Wherever a method is named below, the value is a machine-learned estimate of what it would give, not a calculation or measurement. Some random noise has been added.

For reference, the ML-HSE06 hybrid DFT binding energy (neutral defects, > 0 is attractive) for Ca$_{Si}$-Mg$_{Si}$ in silicon is 2.4 eV.
Checked the ML-HSE06 hybrid DFT binding energy E_b (energy released on pairing) for neutral defects for Cr on Si's site next to interstitial Ta in zinc-blende SiGe (F-43m, an ordered alloy) and got 2.5 eV.
Estimated sequential binding energy (energy with which the preformed neutral cluster holds one further neutral interstitial) for a single P2V defect in diamond-cubic germanium after capturing an extra Fe atom between lattice sites (ML-HSE06 hybrid DFT): about 4.0 eV.
The binding energy Eb (isolated defects minus complex) for neutral pair from neutral constituents obtained with ML-HSE06 hybrid DFT for the Sr_Ge–Sn_Ge center in α-Ge is about 0.4 eV.
Within ML-HSE06 hybrid DFT, the complex binding energy (neutral defects, positive if bound) for interstitial iron next to bromine incorporated on the silicon sublattice in zinc blende Si0.5Ge0.5 (F-43m, modeled as an ordered alloy) comes to about 1.6 eV.
In ML-HSE06 hybrid DFT, the binding energy for neutral pair from neutral constituents (positive if bound) associated with a complex of nitrogen in an interstitial position and a zinc substitutional in silicon-I is about 1.6 eV.
We consider the (C_Ge–Nb_Si) defect complex in zinc-blende SiGe (#216, ordered mixed crystal), for which the ML-HSE06 hybrid DFT binding energy (energy cost of separating the pair) for neutral defects is 1.4 eV.
The ML-HSE06 hybrid DFT result for the complex binding energy for neutral defects (energy released on pairing) of Liᵢ-Pt_Ge in zinc-blende SiGe (ordered mixed crystal) is 1.8 eV.
Note on the complex formed when the Ru interstitial joins a vacancy decorated with three Bi on adjacent substitutional sites in Ge: interstitial binding energy (relative to the existing neutral cluster and a distant neutral interstitial, positive if bound) with ML-HSE06 hybrid DFT is 1.1 eV.
